These calculated values have been blurred a little, so none is exact.

For a system consisting of C on the B site neighboring C on the N site in cubic BN, the approximate HSE06 pairing energy (neutral pair from neutral constituents, positive = bound) is 6.5 eV.
Result for La on the Ca site neighboring O on the F site in cubic CaF₂ (Fm-3m), approximate HSE06 level, pairing energy (neutral pair from neutral constituents, positive = bound): 5.53 eV.
Q: What is the approximate HSE06 electron barrier from Ge into Si₀.₅Ge₀.₅ for the interface between the Si₀.₅Ge₀.₅ film and the Ge(001) substrate (remark: the alloy is an ordered stand-in)? A: about -0.2 eV.
According to approximate r2SCAN+rVV10, the interfacial cleavage energy for Sc(0001) on In2O3(110) (bixbyite structure) (remark: the interface didn't stay intact; this method failed its lab check) equals about 6.0 J/m².
With exchange and correlation described by approximate HSE06 with spin–orbit coupling, the E_seg relative to the bulk for antimony replacing silicon at site 1 (surrounded by 3 Ge and 1 Si) in atomic layer 1 of sample 15 of an amorphous Ti₀.₅₀(Si,Ge)0.50 contact on Si₀.₅Ge₀.₅ is -1.17 eV.
Based on approximate r2SCAN, the relative solute energy in bulk Si₀.₅Ge₀.₅ (solute in bulk Si taken as zero) for As in place of Ge or Si at the interface of Si0.5Ge0.5 on Si(111) (1.95×10¹⁴ per cm²) (remark: the alloy is an ordered stand-in) is estimated at about 0.0 eV.
The short answer is that the approximate HSE06 migration energy (E_m) for three-dimensional transport for interstitial H (Hᵢ) diffusion in ZnSe (q=-1) is about 1.2 eV.
Approximate r2SCAN interfacial segregation energy relative to bulk Si₀.₅Ge₀.₅ for substitutional Zn on Ge or Si sites at the Si₀.₅Ge₀.₅/Si(111) interface (1.95×10¹⁴ cm⁻²) (remark: the alloy is an ordered stand-in): about 0.01 eV.
Approximate r2SCAN predicts the migration energy (E_m) for three-dimensional transport for N migration by the interstitial mechanism in BeO (P63mc, wurtzite, charge -3) to be 2.97 eV.
